Within ML-r2SCAN, La4GePd in P4/mmm is found to have a Fermi velocity vF (rms) of 3.39 ×10⁵ m/s.
Within ML-r2SCAN, Sc2Mg2IrZn6 in P4/mmm is found to have a fraction of incident sunlight absorbed by an opaque specimen of 37.5 %.
Within ML-r2SCAN, Ag2CeBiSe4 in P2/m is found to have a magnetic moment per atom of 0.019 μB/atom.
Within ML-r2SCAN, B10Cr5Hf2La in Cmmm is found to have a cohesive energy per atom of 5.93 eV atom⁻¹.
Within ML-r2SCAN, AuB2GeMn4 in P-6m2 is found to have a SOC-corrected formation energy of -0.15 eV atom⁻¹.
amorphous indium-germanium-selenium (14 at.% In, 21 at.% Ge and 65 at.% Se) was studied in ML-r²SCAN+rVV10 (remark: a learned potential made the glass), where its mean coordination equals 2.9.
LaO4P in Pcca was studied in ML-r²SCAN+rVV10 and r²SCAN, where its Fröhlich α (holes) equals 6.3.
Within ML-r2SCAN, Ir2Si3Zr3 in Cmcm is found to have a highest plasma frequency ωp in any direction of 3.60 eV.
Within ML-r2SCAN, Mn3V2Rh2 in I4/mmm is found to have an intensity reflection coefficient at 633 nm of 56.2 %.
Within ML-r²SCAN+rVV10, S2SeSrZr in P4/mmm is found to have an in-plane (ab) hole effective mass of 0.80 m0.
H6I2Ni in C2/m was studied in ML-r²SCAN+rVV10 shifted to the HSE06 gap, where its optical birefringence at 589 nm equals 0.46.
Co6RuTi2V4Zn3 in Pmmn was studied in ML-r2SCAN, where its D_calc equals 7.97 g cm⁻³.